Rough figures, taken from calculations and perturbed at random

wurtzite GaN, C_N-P_N complex by approximate HSE06 → distance of the +3/+1 level below the conduction band 3.06 eV
ferroelectric orthorhombic HfO2, C_O substitution paired with a H atom at an interstitial site by approximate HSE06 → pair binding energy for a Fermi level at the conduction band's bottom 0.23 eV
m-ZrO2, interstitial F paired with Ga occupying one Zr site at nearest-neighbour distance by approximate HSE06 → energy of the 0/-2 transition below the conduction band bottom 3.32 eV
4H-SiC, N_C-P_Si pair by approximate HSE06 → CBM-referenced depth of ε(+2/0) 1.14 eV